Estimates, from a fitted model

Columns: ML-estimated average atomic volume [Å³/atom]; ML-estimated total thermal conductivity [W/(cm K)]; ML-estimated incompressibility [GPa]; ML-estimated energy of formation [eV/atom]
BiHO2Sr is 17.26, 0.028, 45.3, -1.75
SiB2Pd3 is 11.62, 0.21, 187, -0.30
KZr1.96Hf0.04CoF11 is 14.83, 0.015, 39.6, -3.55
KNdTe3O8 is 17.18, 0.012, 40.0, -1.86
Ba2Ni3SbTe2Se6 is 25.6, 0.0074, 38.3, -0.84
RbPSO2 (space group P21/c) is 21.6, 0.015, 14.6, -1.99
LaS3 (lanthanum sulfide) is 22.6, 0.022, 54, -1.66
CeBAl is 18.04, 0.17, 93, -0.54
BaC5NH3I2Cl2 is 20.1, 0.011, 12.5, -0.47
SrAl3Ge3 (strontium aluminum germanide) is 22.3, 0.032, 64, -0.35
CsInCdS3 (cesium indium cadmium sulfide) is 29.4, 0.010, 25.2, -1.02
BaMnCo2AsO8 is 12.69, 0.022, 75, -1.91
LaSI is 32.1, 0.010, 37.2, -2.22
YbCuH3 (space group Pm-3m) is 9.54, 0.25, 72, -0.42
RbEuSe2 (rubidium europium selenide) is 31.1, 0.017, 36.5, -1.81
AsBr3F6 is 20.2, 0.011, 10.6, -1.35
K4Pb9 (space group P21/m) is 35.4, 0.09, 19.7, -0.24
ZrAgP2 (zirconium silver phosphide) is 17.48, 0.12, 114, -0.76
K15Ga3P8 (potassium gallium phosphide) is 32.4, 0.013, 21.1, -0.54
ZrPbF6 (space group Fm-3m) is 15.22, 0.012, 45.7, -3.37
Ti2SbH10NCl4O2 is 13.97, 0.013, 15.0, -0.99
Li2CoP2O7 is 11.16, 0.030, 63, -2.43
Ag3MnN6O18 (space group P-1) is 12.84, 0.010, 23.6, -0.39
HoErO3 (holmium erbium oxide) is 13.93, 0.030, 158, -3.91